Machine-learning estimates, not calculations

Within ML-estimated HSE06, a pair made of a nitrogen-for-oxygen substitution and a scandium-for-hafnium substitution (NO–ScHf) in baddeleyite-type HfO2 is found to have an E_b (energy released on pairing) for E_F = E_v + E_g/2 of -0.4 eV.
A pair made of a gallium-for-carbon substitution and nitrogen in an interstitial position (Ga_C–N_i) in 4H-SiC was studied in ML-predicted HSE06, where its E_b (energy released on pairing) for neutral pair from neutral constituents equals 1.21 eV.